These notes report only estimates from a machine-learned model of what the named methods would give, not calculations or measurements. Some random noise has been added.

Here the relaxed separation work for the CuAu(101)-on-rutile-type ZnF2(110) interface carrying 8.1 atoms/nm² of B (remark: this method failed a lab check: a work of adhesion's change between two substrates) is given by estimated r2SCAN+rVV10 as 0.8 J/m².
For Pd(001) bonded to Sr-ended SrSnO3(010) (orthorhombic perovskite structure) with 4.6 N atoms per square nanometre in between (remark: this method failed a lab check: a work of adhesion's change between two substrates), the relaxed work of separation (impurity left on the energetically preferred surface) expected from estimated r2SCAN+rVV10 is 0.95 J/m2.
At the estimated r2SCAN level, the relaxed separation work (lower of the values for leaving the impurity on the film or on the substrate) for the Cu(001)/ZrO2-ended cubic perovskite-type BaZrO3(001) boundary decorated with 8.0e14 Ti atoms per square centimetre (remark: not checked against measurements) is about 2.36 J/m².
With estimated r2SCAN+rVV10, the relaxed adhesion energy (work per area to split the interface, minimized over which surface keeps the impurity) for Al(111) on SnO2(110) (rutile structure) with a sheet density of 8.2e14 C atoms per cm² trapped beneath the film (remark: this method failed a lab check: a work of adhesion's change between two substrates) is 1.4 J/m2.
The estimated r2SCAN result for the separation energy per unit area (after relaxation, impurity kept on the side that minimizes the energy) of an overlayer of Rh(111) on β-YF3-type YF3(010) with a sheet density of 9.9e14 O atoms per cm² at the buried interface (remark: not checked against measurements) is 0.15 J/m².
For the TiN(001)/Zr-ended aluminium diboride-type ZrB2(0001) interface with B at 2.9 atoms per nm² (remark: this method has passed no lab check, and failed one on pairs that react), the relaxed work of separation (cost per unit area of detaching the film, with the impurity on the more favourable face) at the estimated r2SCAN+rVV10 level of theory is 3.1 J/m².
With estimated r2SCAN, the relaxed separation work for ruthenium diboride-type OsB2(110) covered first with 9.0 atoms/nm² of H and then with Ir(111) (remark: not checked against measurements) is 1.5 J/m2.
The interfacial work of separation (both surfaces relaxed, impurity retained by the one that binds it more strongly) obtained with estimated r2SCAN for an interface holding 1.1e15 C atoms per square centimetre between Ga(010) and rutile-type MgF2(100) (remark: not checked against measurements) is about 0.07 J/m².
According to estimated r2SCAN+rVV10, the relaxed separation energy per unit area for the Re(0001)-on-tugarinovite-type MoO2(010) interface carrying N impurities at 9.9e14 cm⁻² (remark: this method has passed no lab check, and failed one on pairs that react) equals 0.70 J/m2.
For the Cu(001)/CaF2(111) (fluorite structure) stack with Mg at 13.1 atoms per nm² between the layers (remark: not checked against measurements), the relaxed work of separation (cost per unit area of detaching the film, with the impurity on the more favourable face) expected from estimated r2SCAN is 0.61 J/m².
Method: estimated r2SCAN; property: relaxed separation work (lower of the values for leaving the impurity on the film or on the substrate); structure: Ga(010) in contact with polar orthorhombic hafnia-type ZrO2(110) across an interface containing 1.00 ML of O (remark: not checked against measurements); value: 1.9 J/m².
For a system consisting of a layer of W(110) on a substrate of rock salt-type TiC(001) with 13.1 O atoms per square nanometre sandwiched between them (remark: this method has passed no lab check, and failed one on pairs that react), the estimated r2SCAN+rVV10 work of separation (relaxed separated slabs minus the joined interface, per unit area, with the impurity on its preferred side) is about 0.52 J/m2.
Estimated r2SCAN work of separation (relaxed, with the impurity staying on whichever surface gives the lower energy) for an interface holding a sheet density of 8.4e14 B atoms per cm² between Cr(110) and NiGe(011) (MnP structure) (remark: not checked against measurements): 3.1 J/m2.
Using estimated r2SCAN, we find that the relaxed adhesion energy (work per area to split the interface, minimized over which surface keeps the impurity) for the Rh(111)/IrO2(110) (rutile structure) boundary decorated with 0.40 ML of N (remark: not checked against measurements) is 0.97 J/m2.
The relaxed separation energy per unit area for the Nb(110)/CaF2(111) (fluorite structure) stack with 9.4 N atoms per square nanometre between the layers (remark: this method failed a lab check: a work of adhesion's change between two substrates), according to estimated r2SCAN+rVV10, is 0.7 J/m2.
With estimated r2SCAN+rVV10, the relaxed work of separation for the Au(001)/SiO2(110) (rutile structure) junction incorporating 0.83 ML of Cl (remark: this method failed a lab check: a work of adhesion's change between two substrates) is 0.9 J/m2.
The relaxed work of separation that estimated r2SCAN+rVV10 assigns to Y(0001)/ZrO2(001) (tetragonal zirconia structure) with S at 12.7 atoms per nm² between film and substrate (remark: this method failed a lab check: a work of adhesion's change between two substrates) is about 1.31 J/m².
